Values estimated by a neural network for known or invented materials:

amorphous ZrO2/crystalline HfNbN2 interface by ML-r²SCAN (remark: a learned potential made the glass) -> unrelaxed work of separation 1.81 J/m²
largely disordered Lu3Nb on amorphous SiO2 by ML-r²SCAN (remark: a learned potential made the glass) -> unrelaxed work of separation 4.08 J/m²
Zn3Ta on amorphous HfO2 with 2 O/nm² between them by ML-r²SCAN (remark: a learned potential made the glass) -> unrelaxed work of separation 2.20 J/m²
amorphous ZrO2/Ni3Bi interface by ML-r²SCAN (remark: a learned potential made the glass) -> unrelaxed work of separation 0.30 J/m²